These calculated values have been blurred a little, so none is exact

monoclinic HfO2, single C atom replacing O paired with La occupying one Hf site at nearest-neighbour distance; approximate HSE06; transition level for -2/-3 relative to the VBM: 4.07 eV
MgO [Fm-3m], vacancy-mediated N_O (V_O partner) in charge state -1, rock-salt; approximate r2SCAN; hopping barrier for long-range diffusion (in all three dimensions): 5.23 eV
alpha-quartz SiO2, substitutional Ge on the Si site with a single Si vacancy as its nearest neighbour; approximate HSE06 (remark: Ge_Si–v_Si(-4) has rearranged away from the named sites; Ge_Si–v_Si(-4) may not be converged; Ge_Si–v_Si can rearrange into a lower defect; v_Si(-4) may not be converged); complex binding energy for total charge -4: 0.83 eV
Si-I, nearest-neighbour pair of one Fe atom in an interstitial position and Au at a site normally held by Si; approximate HSE06 (remark: at or just beyond a band edge in HSE06); +2/+1 charge-state transition energy above the VBM: -0.35 eV
cubic diamond (C), Sn_C-C_i pair; approximate HSE06 (remark: Sn_C–C_i(0) may not be converged); pair binding energy (Sn_C(0) + C_i(0) → Sn_C–C_i(0)): 1.97 eV
cuprite Cu2O, vacancy of O next to a vacancy of O; approximate HSE06; energy gain upon v_O(0) + v_O(0) + e⁻ → v_O–v_O(-1): 0.34 eV
ZrSiO4 [I41/amd], first-neighbour pair formed by a single N atom replacing O and F substituting for O; approximate HSE06 (remark: the host may rearrange around F_O–N_O(-2)); transition level above valence band (0/-2): 4.98 eV
SiC, diffusing Mo interstitials in charge state +1, 3C, unpaired electrons: 1; approximate r2SCAN; migration enthalpy (in all three dimensions): 1.72 eV